Estimated by a model fitted to DFT

film of γ-Ni (111) on trigonal Ge<sub>2</sub>As<sub>2</sub>Te<sub>5</sub> (0001) by ML-estimated r2SCAN+rVV10 (remark: this method failed a lab check: work of separation) => interfacial work of separation 1.74 J/m^2
Au(111) on Ti-ended Ti3SiC2(0001) (312 MAX structure) by ML-estimated r2SCAN+rVV10 (remark: this method has passed no lab check, and failed one on pairs that react) => interfacial work of separation 4.58 J/m^2